Estimates for ideal, clean interfaces

tetragonal titanium diantimonide (110)/rhombohedral strontium cyanamide (01-12) interface by ML-predicted r²SCAN+rVV10 (remark: this method failed a lab check: work of separation) => work of separation 0.49 J m⁻²
strontium(001)/gallium nitride (11−20) by ML-predicted r²SCAN+rVV10 (remark: this method failed its lab check) => work of separation 1.58 J m⁻²
tetragonal Zr9S2(101)/rhombohedral zinc hexafluorostannate (01-12) interface by ML-predicted r²SCAN+rVV10 (remark: this method failed a lab check: work of separation) => work of separation 3.25 J m⁻²
Fm-3m LiBr(100) on P21/c Pb2O3(10-1) by ML-predicted r²SCAN+rVV10 => work of separation 0.56 J m⁻²
R-3m PtCoO2(01-12) on I-42d ZnGeAs2(101) by ML-predicted r²SCAN+rVV10 (remark: this method failed a lab check: work of separation) => work of separation 0.82 J m⁻²
chalcopyrite-type CuPN2(110)/orthorhombic germanium selenide (100) interface by ML-predicted r²SCAN+rVV10 => work of separation 0.65 J m⁻²
Fm-3m TaN(100) on C2/m Ni3Sn4(20-1) by ML-predicted r²SCAN+rVV10 => work of separation 1.91 J m⁻²
cubic boron arsenide (100)/cubic ruthenium monosilicide (100) interface by ML-predicted r²SCAN+rVV10 => work of separation 3.29 J m⁻²
cobalt(0001)/Li-terminated lithium aluminate (101) by ML-predicted r²SCAN+rVV10 (remark: this method failed a lab check: a work of adhesion's change between two substrates) => work of separation 0.84 J m⁻²
orthorhombic iron diphosphide (001)/monoclinic niobium pentoxide (100) interface by ML-predicted r²SCAN+rVV10 => work of separation 1.74 J m⁻²
I-4 ZnGa2S4(100) on I41/a HfGeO4(001) by ML-predicted r²SCAN+rVV10 => work of separation 0.33 J m⁻²
body-centered tetragonal indium(001)/hexagonal titanium(0001) interface by ML-predicted r²SCAN+rVV10 => work of separation 2.73 J m⁻²
WC-type molybdenum phosphide (10-11)/hexagonal palladium silicide (10-10) interface by ML-predicted r²SCAN+rVV10 => work of separation 3.31 J m⁻²
CuZn(110)/palladium monosilicide (111) by ML-predicted r²SCAN+rVV10 (remark: this method has passed no lab check, and failed one on pairs that react) => work of separation 2.38 J m⁻²
I-42m Cu2ZnGeSe4(001) on Pa-3 SrN2O6(100) by ML-predicted r²SCAN+rVV10 => work of separation 0.34 J m⁻²
AuCu3-type TmIn3(100)/α-V3S(100) interface by ML-predicted r²SCAN+rVV10 => work of separation 2.87 J m⁻²
cubic yttrium dodecaboride (111)/AuCu3-type TmIn3(110) interface by ML-predicted r²SCAN+rVV10 => work of separation 2.69 J m⁻²
P42/mnm ZnF2(110) on Fm-3m Li3Sb(100) by ML-predicted r²SCAN+rVV10 => work of separation 1.45 J m⁻²
D03 triiron silicide (100)/tetragonal V3B2(201) interface by ML-predicted r²SCAN+rVV10 => work of separation 4.79 J m⁻²
hexagonal tungsten disulfide (0001)/β-Mg2V2O7(001) interface by ML-predicted r²SCAN+rVV10 => work of separation 0.28 J m⁻²
hexagonal palladium silicide (0001)/cubic zirconium carbide (100) interface by ML-predicted r²SCAN+rVV10 => work of separation 2.63 J m⁻²
hexagonal SrAgP(10-10)/tetragonal thallium indium diselenide (100) interface by ML-predicted r²SCAN+rVV10 => work of separation 0.66 J m⁻²
cubic titanium carbide (100)/cubic cesium auride (110) interface by ML-predicted r²SCAN+rVV10 (remark: this method failed a lab check: work of separation) => work of separation 0.67 J m⁻²
Pnma YScO3(001) on Pm-3m KMgF3(100) by ML-predicted r²SCAN+rVV10 => work of separation 1.13 J m⁻²